ML estimates for known or invented materials (not first-principles results)

Calculations on Be1 Fe1 O4 Si1 [R-3, rhombohedral] with ML-r2SCAN+U and HSE06 yield an εs of 7.4.

Calculations on In0.75Al0.25As/In0.125Al0.25Ga0.625As0.0625P0.0625Sb0.875 on In0.25Al0.75As(001) with ML-HSE06 with spin–orbit coupling (remark: this method failed a lab check) yield a conduction-band edge of the second layer above that of the first layer of 0.60 eV.

With ML-r2SCAN, we obtain for MgCu2 on O-terminated diamond(001) an interface energy of -3.71 J/m2.

Calculations on MoY on amorphous HfSiO4 with ML-r2SCAN (remark: a learned potential made the glass) yield an unrelaxed work of separation of 2.63 J/m2.

Calculations on the (100) surface of KRh2Sb2 [I4/mmm] with ML-r2SCAN+rVV10 yield a surface energy σ of 0.76 J/m2.

Calculations on Au1 Cs12 Cu3 P16 [C2/c, monoclinic] with ML-r2SCAN yield an isotopically pure average lattice thermal conductivity at 300 K (r2SCAN, BTE) of 0.301 W m⁻¹ K⁻¹.

Calculations on Si substituting for As in aktashite (Cu6Hg3As4S12) with ML-HSE06 (remark: further charges may be stable) yield a (+/0) level relative to the valence band maximum of 0.13 eV.

Calculations on glassy Ta-doped Al2O3 (23 cation % Ta) with ML-r2SCAN with HSE06's shift (remark: a learned potential made the glass; this method failed a lab check) yield a predicted E_Tauc of 5.05 eV.

With ML-r2SCAN+rVV10, we obtain for K2UCl5 [Pnma] a G of 11.8 GPa.

With ML-r2SCAN, we obtain for the (20-1) surface of Ba2Rh2Zn3 [C2/m] an electron work function of 2.23 eV.

Calculations on P vacancy in CaIn2P2 [P63/mmc] with ML-DD-RSH-CAM (remark: further charges may be stable) yield a (+/0) level relative to the valence band maximum of 0.23 eV.

Calculations on Ag1 Cu1 Y1 [C2/m, monoclinic] with ML-HSE06 yield a predicted band-gap energy of 0.00 eV.

Calculations on the (100) Hf3 Ni1 Sb7 surface [Pmm2, orthorhombic] with ML-RPBE yield a ΔE_H (RPBE) of -0.07 eV.

Calculations on Ba1 O9 Si3 Sr2 [P-1, triclinic] with ML-r2SCAN yield a me* of 0.47 m_e.

With ML-r2SCAN, we obtain for a dilute Te impurity in wolfram [Pm-3n, cubic] a heat of solution with respect to the pure elemental solute of 3.04 eV.

Calculations on Ca2 Cr1 O6 V1 [P21/c, monoclinic] with ML-HSE06, on the structure from r2SCAN+U yield an ε∞ of 6.17.